Surrogate-model predictions:

NaY₂F₇ (R-3m) / ML-r²SCAN / formation energy: -3.92 eV/atom
Cs₂TaBr₄F₂ (C2/m) / ML-r²SCAN+rVV10 / hole mass: 31.5 m_e